Formula  Symmetry  System  Method  Remark  Result
Fe(110) bonded to KBr(001)  -  -  ML-r²SCAN+rVV10 with HSE06 band edges  -  n-type SBH 1.86 eV
orthorhombic BaGe2 (barium digermanide)  No. 62  P_{Ge}, in the growth that favours it most  ML-r²SCAN with HSE06 band edges  further charges may be stable  formation energy with the Fermi level at midgap 0.36 eV
monoclinic La2GaBi3  No. 8  -  ML-r²SCAN  -  modulus of rigidity 26.8 GPa
monoclinic Sc5SiSe5  No. 12  (1 0 1) facet  ML-r²SCAN+rVV10  -  specific surface energy 0.75 J/m²
amorphous Si91Sc9 oxynitride with 10% N  -  -  ML-r²SCAN  a learned potential made the glass  formation energy per atom -2.74 eV per atom
monoclinic TaAs2(10-1) contact on tetragonal HfO2(100), coincidence cell 2  -  -  ML-r²SCAN+rVV10 with HSE06 band edges  this method failed a lab check  n-type SBH 2.90 eV
bilayer FeI2  -  -  ML-r²SCAN+rVV10  this method failed a lab check  work of separation 0.216 J/m²
monoclinic ordered HfGa0.5Al0.5  No. 11  (1 0 0) facet  ML-r²SCAN  -  work function 4.11 eV
tetragonal Li2TlGaO4  No. 121  (1 0 1) facet  ML-r²SCAN  -  specific surface energy 1.05 J/m²
cubic ordered Mg0.25Zn0.75Se  No. 215  As_{Se}  an ML model of the study of a defect (r²SCAN, against HSE06's band edges)  further charges may be stable  defect formation energy for a midgap Fermi level, minimized over the allowed atomic chemical potentials 0.82 eV
trigonal Mg2Cr6Te3S9  No. 162  -  ML-r²SCAN  -  estimated E_g 0.00 eV
tetragonal CsMg4P3  No. 123  (0 0 1) facet  ML-r²SCAN+rVV10  -  ionization potential 2.33 eV